ML-r2SCAN meta-GGA gives Mg$_{6}$O$_{8}$Th (#129) an electron m* (∥ c) of 0.56 mₑ.

ML-r2SCAN meta-GGA predicts that AgGaTeS (I212121) has an electron m* (∥ c) of 0.140 mₑ.

ML-r2SCAN meta-GGA predicts that CaBiO2I (Cmcm) has an electron m* (∥ c) of 0.53 mₑ.

ML-r2SCAN+rVV10 predicts that AgNpS$_{2}$ (#194) has an electron m* (∥ c) of 0.88 mₑ.